Estimates from a network trained on simulations for known or invented materials

[ML-DFT-HSE06] monoclinic Ca2MgMnSe4 [No. 10], Se self-interstitial (remark: further charges may be stable): ε(1+/0) − E_v = 0.3 eV